# Properties predicted by machine learning for real and hypothetical materials

formula; symmetry; system; method; remark; result
Au3BaSi2; C2/m, No. 12; -; ML-r²SCAN; probably metallic, and in good metals electrons carry most of the heat; minimum lattice contribution to the thermal conductivity 0.473 W/m·K
ordered PdSn0.5Ge0.5; Fm-3m, No. 225; -; ML-r²SCAN; -; daylight transmittance of a 10 nm film 22.5 %
C24H28N2O6; P-1, No. 2; -; ML-r2SCAN+rVV10; -; estimated direct gap Eg,dir with spin-orbit coupling included 2.73 eV
Na4V2CrP4O17; P-3m1; -; ML-r2SCAN+U; -; hydrostatic pressure coefficient of the energy gap 0 meV/GPa
Ca2NbVCr2O11; P21/m; -; ML-r2SCAN+U and HSE06; -; infrared intensity sum 27570 km/mol
HfCa2O4; Pbam, No. 55; aluminum replacing hafnium (AlHf), in the growth limit that most favours this defect; ML-r2SCAN with HSE06 band edges; further charges may be stable; E_f(q = 0, EF = E_VBM) 2.18 eV
NbAgF6; C2/m, No. 12; -; ML-r2SCAN + SOC; -; spin-splitting coefficient αCB 0.0000 eV Å
(11-21)-oriented Bi2InZr6 surface; P-62m, No. 189; -; ML-r²SCAN; -; tensile surface stress τ averaged over in-plane directions 1.20 N/m
TlUAs2O8; P-3m1, No. 164; -; ML-r2SCAN+U shifted to the HSE06 gap; -; long-wavelength refractive index 1.80
Tl4Mg6Se9; C2/c, No. 15; -; ML-r2SCAN + SOC; -; valence-band linear Rashba/Dresselhaus spin-splitting coefficient 0.0000 eV Å
V3RbSe6; R-3, No. 148; -; ML-r²SCAN; -; vt 1.77 km s⁻¹
PtZr4B6; P-6m2, No. 187; -; ML-r²SCAN; -; C11 400 GPa
NiTa4P; P4/mcc, No. 124; -; ML-r²SCAN; -; average volume per atom 15.5 A^3/atom
AlGa2Sb3; I-4m2, No. 119; silicon replacing aluminum (SiAl), in the growth limit that most favours this defect; ML-r2SCAN+rVV10 with HSE06 band edges; further charges may be stable; E_f(q = -1, EF = E_VBM) 2.66 eV
MoCePoO6; C2/c, No. 15; for T = 300 K; ML-r2SCAN+U; -; κph 2.60 W/m·K
AgTl2I6; P1, No. 1; -; ML-r2SCAN+rVV10 shifted to the HSE06 gap; -; lowest photon energy with direct absorption coefficient α_dir ≥ 10 μm⁻¹ 1.28 eV